Approximate values: calculated results with some random noise added.

The table lists the approximate r2SCAN shift of the band offsets (Si0.75Ge0.25 less Si) for N incorporated on Ge or Si sites at the boundary between the Si0.75Ge0.25 layer and the underlying Si(110) (1.19×10¹⁴ per cm²) (remark: another sort of site lies lower; the alloy is an ordered stand-in) as about -0.01 eV.
We report the approximate HSE06 shift of the band offsets (Al0.25Ga0.75N less GaN) for the Al0.25Ga0.75N/GaN(0001) heterojunction with an interfacial Cl interstitial (2.85×10¹⁴ per cm²) (remark: a nearly equal site gives another shift) as about 1.15 eV.
This section concerns C incorporated on Ge or Si sites at the boundary between the Si0.75Ge0.25 layer and the underlying Si(001) (0.42×10¹⁴ per cm²) (remark: the alloy is an ordered stand-in), whose shift of the band offsets (Si0.75Ge0.25 less Si) in approximate r2SCAN is about 0.0 eV.
What does approximate r2SCAN give for the shift of the band offsets (AlN less GaN) of Sb incorporated on the N sublattice at the AlN-on-GaN(0001) interface (0.71×10¹⁴ per cm²)? -0.06 eV.
This section concerns the Al-for-Ga or Al-for-In substitution at the heterointerface of In0.5Ga0.5P on (001)-oriented GaAs (1.56×10¹⁴ per cm²), whose shift of the band offsets (In0.5Ga0.5P less GaAs) in approximate r2SCAN is about -0.01 eV.
We consider the In-for-Al or In-for-Ga substitution at the heterointerface of AlN on (0001)-oriented GaN (0.71×10¹⁴ per cm²), for which the approximate r2SCAN shift of the band offsets (AlN less GaN) is about 0.0 eV.
Our approximate HSE06 estimate of the shift of the band offsets (In0.5Ga0.5As less InP) for the Fe-for-Ga or Fe-for-In substitution at the heterointerface of In0.5Ga0.5As on (001)-oriented InP (1.43×10¹⁴ per cm²) is -0.01 eV.
Property: shift of the band offsets (Al0.5Ga0.5As less GaAs); system: the Sc-for-Al or Sc-for-Ga substitution at the heterointerface of Al0.5Ga0.5As on (001)-oriented GaAs (1.56×10¹⁴ per cm²); approximate HSE06 value: 0.02 eV.
[approximate r2SCAN] The shift of the band offsets (GaAs less Ge) for Pb in place of Ge at the interface of GaAs on Ge(110) (1.46×10¹⁴ per cm²) is 0.1 eV.
Method: approximate r2SCAN; property: shift of the band offsets (Ge less Si); structure: Pb in place of Ge or Si at the interface of Ge on Si(001) (0.84×10¹⁴ per cm²); value: about 0.00 eV.
For Ge on (001)-oriented Si0.25Ge0.75 with Sn occupying Ge or Si lattice sites at the interface (1.59×10¹⁴ per cm²) (remark: the alloy is an ordered stand-in), approximate r2SCAN gives the shift of the band offsets (Ge less Si0.25Ge0.75) as about 0.00 eV.
The table lists the approximate r2SCAN shift of the band offsets (In0.5Ga0.5P less GaAs) for the In0.5Ga0.5P/GaAs(001) heterojunction with an interfacial H interstitial (1.56×10¹⁴ per cm²) as about 0.03 eV.
At the approximate r2SCAN level, the shift of the band offsets (GaAs less Ge) for the GaAs/Ge(001) heterojunction with O incorporated interstitially at the interface (0.78×10¹⁴ per cm²) (remark: a nearly equal site gives another shift) is 0.0 eV.
